Machine-learning estimates, not calculations

Crystal & Symmetry & System & Method & Result \\
\hline
ZnTe & F-43m & vacancy-mediated C_Te (V_Te partner) [0], zinc-blende & ML-estimated r2SCAN & migration barrier 1.91 eV \\
ZnO & - & P_O-V_O pair [+1], wurtzite & estimated HSE06 & migration energy 1.81 eV \\
ZrO2 & - & Sn_int with charge 0, tetragonal & estimated r2SCAN & rate-limiting migration barrier 1.49 eV \\
zinc-blende ZnSe & - & vacancy-mediated As_Se (V_Se partner) in charge state -1 & ML-predicted HSE06 & rate-limiting migration barrier 2.36 eV \\
C & - & interstitial Sr atom in charge state +2, diamond-cubic & estimated HSE06 & migration barrier 2.8 eV \\
TiO$_2$ & I4$_1$/amd & diffusion of interstitial vanadium, anatase, +3 charge state & ML-estimated HSE06 & migration barrier 1.33 eV \\
Ge & - & Ru atom at an interstitial site, q = 0, diamond-cubic & ML-estimated HSE06 & migration barrier 0.68 eV \\
rhombohedral YOF & - & interstitially diffusing Si in the 0 charge state & estimated r2SCAN & migration barrier 1.27 eV \\
SiC & P63mc & diffusing Nb interstitials carrying total charge 0, 4H & ML-predicted r2SCAN & migration barrier 2.41 eV \\
TaN & P-6m2 & substitutional Si on the N sublattice diffusing with a N vacancy, WC-type & estimated r2SCAN & migration barrier 5.35 eV \\
SnO2 & P42/mnm & interstitial Cu with charge +3, rutile & ML-estimated r2SCAN & activation energy for migration 0.43 eV \\
GeO2 & P42/mnm & La_int with charge +3, rutile & ML-predicted r2SCAN & diffusion barrier 1.93 eV \\
AlAs & F-43m & interstitially diffusing Nb in the 0 charge state, zinc-blende & ML-predicted HSE06 & migration barrier 1.81 eV \\
fcc Ni & - & Ni-site Sc with an adjacent Ni vacancy & ML-estimated r2SCAN & migration barrier 1.34 eV \\
zinc-blende GaP & - & Mn interstitial [+2] & ML-estimated HSE06 & hopping barrier for long-range diffusion 0.85 eV \\
Ga2O3 & - & interstitial Ag with charge +2, β-phase & estimated HSE06 & migration barrier 0.33 eV \\
WS2 & - & F interstitial in charge state +1, bulk 2H & ML-predicted r2SCAN & migration barrier 1 eV \\
In2O3 & Ia-3 & phosphorus migration by the interstitial mechanism, bixbyite, charge +3 & ML-estimated r2SCAN & rate-limiting migration barrier 1.61 eV \\
Al2O3 & C2/m & interstitial Si [+2], θ-phase & ML-predicted r2SCAN & energy barrier for diffusion (excluding formation) 0.97 eV \\
Sc2O3 & - & Hf_Sc bound to a nearest-neighbour Sc vacancy in the -2 charge state, bixbyite & ML-r2SCAN & migration barrier 3.16 eV \\
Y3Al5O12 & - & diffusing Hf interstitials carrying total charge +4, garnet & ML-predicted r2SCAN & migration barrier 1.63 eV \\
InP & F-43m & interstitial ruthenium diffusion, zinc-blende, charge +2 & ML-HSE06 & energy barrier for diffusion (excluding formation) 1.34 eV \\
Y2O3 & - & interstitial B atoms with charge -1, bixbyite & ML-estimated r2SCAN & hopping barrier for long-range diffusion 1.96 eV \\
GaN & - & Ag(i) with charge +2, wurtzite & ML-predicted r2SCAN & activation energy for migration 0.81 eV \\
Si2N2O & Cmc21 & interstitial Pt atom [+1], orthorhombic & estimated r2SCAN & migration barrier 0.64 eV \\
SiO2 & P3221 & Br migration by the vacancy mechanism, α-quartz, on O's site, paired with a vacancy of O, charge +1 & ML-predicted r2SCAN & migration barrier 4.74 eV \\
zinc-blende CdTe & - & 0 state of diffusing Ru interstitials & surrogate r2SCAN & migration energy 0.68 eV \\
La2O3 & - & I(i) in the +1 charge state, hexagonal & estimated HSE06 & migration barrier 1.06 eV \\
BN & P63/mmc & vacancy-mediated Se diffusion, hexagonal, on N's site, paired with a vacancy of N, charge 0 & surrogate r2SCAN & migration enthalpy 5.98 eV \\
LaAlO3 & R-3c & interstitial B diffusion, rhombohedral, charge -1 & ML-estimated HSE06 & migration barrier 1.77 eV \\
fcc Rh & - & substitutional In on the Rh sublattice diffusing with a Rh vacancy & ML-predicted r2SCAN & hopping barrier for long-range diffusion 2.04 eV \\
ZrSiO4 & I41/amd & Cl on the O site paired with a O vacancy with charge +3, zircon-type & ML-r2SCAN & migration barrier 2.84 eV \\